glassy Y-Sr-Al-Si-O (cation ratio Y:Sr:Al:Si = 36:31:24:9) by an ML model of a learned potential => ρ 4.20 g/cm3
I4/mmm Gd2BiO2(001) on P63/m Si3N4(10-10) by ML-r²SCAN+rVV10 (remark: this method failed a lab check) => interface separation energy 2.78 J m-2
amorphous Nb68Co32 at 2.224 g/cm³ by ML-r²SCAN+rVV10 (remark: a learned potential made the glass) => energy of formation from the elements 0.21 eV/atom
monolayer SnSe/TiN(100) interface by ML-r²SCAN+rVV10 => work per unit area to rigidly separate the interface 0.79 J m-2
P6$_{3}$/mmc BN(0001) covered by P4/nmm BaHfN$_{2}$(001) by ML-r²SCAN+rVV10 (remark: this method failed a lab check) => interface separation energy 0.33 J m-2
ZrSrBaS$_{4}$ (I4mm), (110) slab by ML-r²SCAN+rVV10 => ionization potential (IP) 5.89 eV
Pnma BaCu$_{2}$S$_{2}$(100) covered by F$\bar{4}$3m ZnSe(110) by ML-r²SCAN+rVV10 (remark: this method failed a lab check) => interface separation energy 0.81 J m-2
Ir$_{3}$Sc$_{2}$Si (P6$_{3}$/mmc) by ML-DFT (r2SCAN) => bulk modulus B 214 GPa
CaTi2TeO8 (C2/m) by ML-DFT (r2SCAN) => bulk modulus B 97 GPa
amorphous cobalt-nickel-zirconium-aluminum (65 at.% Co, 22 at.% Ni, 10 at.% Zr and 3 at.% Al) by ML-DFT (r2SCAN) (remark: a learned potential made the glass) => ρ 8.44 g/cm3
La$_{2}$Ag$_{7}$SbPd (P6/mmm), (0001) slab by an ML model of the study of adsorption in HSE06+D4 (starting from r²SCAN's structures) => adsorption energy E$_{ads}$ of CH$_{3}$ calculated using HSE06 with the D4 dispersion correction 0.48 eV
Pt$_{5}$Ti$_{3}$ (P4/mmm), one platinum and one titanium atom with their lattice sites swapped, charge: 0 by ML-DFT (r2SCAN) => swap energy ΔE$_{swap}$ for two nearby atoms 1.46 eV
HgRb$_{2}$H$_{4}$ (Fddd) by ML-DFT (r2SCAN) => modulus of rigidity (G) 6.0 GPa
face-centered cubic Au, isolated Hf solute atom by ML-DFT (r2SCAN) => solution energy relative to the elemental solute -1.80 eV
Zn$_{4}$Nb$_{7}$TaC$_{4}$ (Fmmm) by ML-DFT (r2SCAN) => estimated band gap E$_{g}$ 0.00 eV
C2/c Nb2O5(100) on R-3m Bi2Te2S(0001) by ML-r²SCAN+rVV10 with HSE06 band edges => valence band offset E$_{v}$(Nb$_{2}$O$_{5}$) − E$_{v}$(Bi$_{2}$Te$_{2}$S) -3.14 eV